| Compound | Functional | Remark | Static k value |
|---|---|---|---|
| glassy (HfO₂)₀.₇₆₄(Al₂O₃)₀.₁₀₉(Y₂O₃)₀.₁₀₃(ZrO₂)₀.₀₂₄ | ML-r²SCAN | a learned potential made the glass | 17.6 |
| glassy (BaO)₀.₇₆(WO₃)₀.₁₅(SiO₂)₀.₀₉ | ML-r²SCAN | a learned potential made the glass | 15.0 |
| amorphous Bi52B39Sr9 oxide | ML-r²SCAN | a learned potential made the glass | 17.6 |
| glassy (SiO₂)₀.₇₅₃(Al₂O₃)₀.₀₈₄(TiO₂)₀.₁₂₄(B₂O₃)₀.₀₃₉ | ML-r²SCAN | a learned potential made the glass | 4.84 |
| amorphous C76Si21H3 at 2.841 g/cm³ | ML-r²SCAN | a learned potential made the glass | 15.1 |
| amorphous Ge24As10Se29Te37 | ML-r²SCAN | a learned potential made the glass | 15.9 |
| glassy Ge₂₁As₄₈Sb₃₁ | ML-r²SCAN | a learned potential made the glass | 26.3 |
| amorphous Hf37Zr33Al30 oxynitride with 42% N | ML-r²SCAN | a learned potential made the glass | 21.4 |
| amorphous Mg55B36La9 oxynitride with 15% N | ML-r²SCAN | a learned potential made the glass | 10.2 |
| glassy (ZrO₂)₀.₇₆₈(Sc₂O₃)₀.₁₀₇(TiO₂)₀.₁₀₂(La₂O₃)₀.₀₂₃ | ML-r²SCAN | a learned potential made the glass | 23.7 |
| a-Ti₂₆.₈Nb₉.₄O₃₇N₂₆.₈ | ML-r²SCAN | a learned potential made the glass | 35.6 |
| glassy Ge₃₁Si₈P₁₅Te₄₆ | ML-r²SCAN | a learned potential made the glass | 24.5 |
| glassy (Bi₂O₃)₀.₃₀₇(BaO)₀.₃₉₂(ZrO₂)₀.₃₀₁ | ML-r²SCAN | a learned potential made the glass | 17.9 |
| glassy (B₂O₃)₀.₆₆₇(Ga₂O₃)₀.₂₃₈(ZnO)₀.₀₉₅ | ML-r²SCAN | a learned potential made the glass | 5.51 |
| glassy (TeO₂)₀.₈₄₄(Ta₂O₅)₀.₀₈₁(La₂O₃)₀.₀₇₅ | ML-r²SCAN | a learned potential made the glass | 21.3 |
| amorphous Si61B22Nb17 oxynitride with 47% N | ML-r²SCAN | a learned potential made the glass | 7.9 |
| glassy (TiO₂)₀.₆₄₉(Al₂O₃)₀.₂₁₆(La₂O₃)₀.₁₃₅ | ML-r²SCAN | a learned potential made the glass | 20.3 |
| amorphous Hf63Lu23Ba14 oxide | ML-r²SCAN | a learned potential made the glass | 16.7 |
| glassy (In₂O₃)₀.₂₆₆(SnO₂)₀.₄₆₂(Ga₂O₃)₀.₁₃₃(ZnO)₀.₁₄ | ML-r²SCAN | a learned potential made the glass | 14.8 |
| glassy (TiO₂)₀.₇₈₇(GeO₂)₀.₁₂(Nb₂O₅)₀.₀₅₅(Ta₂O₅)₀.₀₃₈ | ML-r²SCAN | a learned potential made the glass | 25.0 |
| glassy (HfO₂)₀.₈₄(TiO₂)₀.₁(SiO₂)₀.₀₆ | ML-r²SCAN | a learned potential made the glass | 18.6 |
| glassy (SiO₂)₀.₆₅(MgO)₀.₂₄(SrO)₀.₁₁ | ML-r²SCAN | a learned potential made the glass | 6.34 |
| glassy (TeO₂)₀.₅₂(MgO)₀.₄₂(ZrO₂)₀.₀₆ | ML-r²SCAN | a learned potential made the glass | 14.8 |
| amorphous As13Se50S37 | ML-r²SCAN | a learned potential made the glass | 7.27 |
| amorphous Hf58Si23Ba19 oxide | ML-r²SCAN | a learned potential made the glass | 13.4 |
| amorphous Si78Sr22 oxynitride with 64% N | ML-r²SCAN | a learned potential made the glass | 9.3 |
| glassy (SiO₂)₀.₈₄(ZrO₂)₀.₁₆ | ML-r²SCAN | a learned potential made the glass | 5.02 |
| glassy (SiO₂)₀.₈₃₅(CaO)₀.₁₃₄(La₂O₃)₀.₀₃₁ | ML-r²SCAN | a learned potential made the glass | 5.91 |
| amorphous Zr50Zn50 oxide | ML-r²SCAN | a learned potential made the glass | 19.8 |
| glassy (B₂O₃)₀.₉₀₅(SiO₂)₀.₀₉₅ | ML-r²SCAN | a learned potential made the glass | 3.64 |
| glassy (HfO₂)₀.₈₄₁(ZrO₂)₀.₁₃₃(Y₂O₃)₀.₀₂₆ | ML-r²SCAN | a learned potential made the glass | 19.9 |
| glassy Y₀.₆₁Hf₀.₃₃Ge₀.₀₆O₀.₈₄₈N₀.₅₆₅ | ML-r²SCAN | a learned potential made the glass | 20.9 |